Calculated results with some random noise added

- zinc-blende GaAs, As-site vacancy neighboring a H interstitial: approximate hybrid DFT (HSE06) (remark: v_As–H_i can rearrange into a lower defect) ε(2+/0) − Ev 0.81 eV
- monoclinic HfZrO4 [Pc], C replacing O neighboring Y replacing Hf, ordered alloy structure: approximate hybrid DFT (HSE06) (remark: the host may rearrange around C_O–Y_Hf(+3)) ε(3+/+) − Ev 3.17 eV
- zinc-blende GaSb [F-43m], Ga-on-Sb antisite defect: approximate hybrid DFT (HSE06) (remark: Ga_Sb(0) may not be converged; Ga_Sb(-1) may not be converged) ε(0/-) − Ev 0.21 eV
- baddeleyite (ZrO2), Mg replacing Zr neighboring Nb replacing Zr: approximate hybrid DFT (HSE06) (remark: the host may rearrange around Mg_Zr–Nb_Zr(+2); the host may rearrange around Mg_Zr–Nb_Zr(+1)) ε(2+/+) − Ev 0.61 eV
- cubic Y2O3 [Ia-3], Zr on Y's site next to Zr on Y's site: approximate hybrid DFT (HSE06) ε(-/2-) − Ev 5.45 eV
- 4H-SiC, Al replacing Si neighboring B replacing C: approximate hybrid DFT (HSE06) ε(0/-) − Ev 0.92 eV
- h-BN, C replacing B neighboring a N-on-B antisite defect: approximate hybrid DFT (HSE06) ε(2+/+) − Ev 0.33 eV
- wurtzite ZnO, Mg replacing Zn neighboring N replacing O: approximate hybrid DFT (HSE06) (remark: the host may rearrange around Mg_Zn–N_O(+3)) ε(3+/0) − Ev 0.2 eV
- bixbyite In2O3 [Ia-3], Si replacing In neighboring Si replacing In: approximate hybrid DFT (HSE06) ε(3+/2+) − Ev -0.15 eV
- alpha-Al2O3 [R-3c], F on O's site next to Ti on Al's site: approximate hybrid DFT (HSE06) ε(2+/+) − Ev 3.15 eV
- Si-I, Sn on a lattice site neighboring Te on a lattice site: approximate hybrid DFT (HSE06) ε(+/0) − Ev 1.12 eV
- hexagonal La2O3, La-site vacancy neighboring an O-site vacancy: approximate hybrid DFT (HSE06) (remark: v_La–v_O(-5) may not be converged) ε(3-/5-) − Ev 5.12 eV
- β-Si3N4 [P63/m], C on N's site next to Ge on Si's site: approximate hybrid DFT (HSE06) (remark: some electrons of C_N–Ge_Si(-3) may be the host's own) ε(-/3-) − Ev 5.18 eV
- zircon-type ZrSiO4, Al replacing Si: approximate hybrid DFT (HSE06) ε(0/-) − Ev 0.45 eV
- cuprite (Cu2O), Zn replacing Cu neighboring a H interstitial: approximate hybrid DFT (HSE06) ε(0/-) − Ev 1.73 eV
- diamond-cubic Ge [Fd-3m], Al on Ge's site next to N on Ge's site: approximate hybrid DFT (HSE06) ε(0/2-) − Ev 0.19 eV
- monoclinic HfO2 [P21/c], S on O's site next to a vacancy of O: approximate hybrid DFT (HSE06) (remark: a level of S_O–v_O may be missing) ε(2+/+) − Ev 4.52 eV
- alpha-quartz GeO2 [P3121], vacancy of O next to a vacancy of O: approximate hybrid DFT (HSE06) (remark: at or just beyond a band edge in HSE06) ε(-/2-) − Ev 5.7 eV
- cubic Sc2O3 [Ia-3], Si on Sc's site next to a vacancy of O: approximate hybrid DFT (HSE06) ε(-/3-) − Ev 5.46 eV
- CuAu-type InGaAs2, S replacing As neighboring an In-site vacancy, ordered alloy structure: approximate hybrid DFT (HSE06) ε(-/2-) − Ev 1.15 eV
- diamond (C), Mg on a lattice site neighboring O on a lattice site: approximate hybrid DFT (HSE06) ε(+/0) − Ev 1.33 eV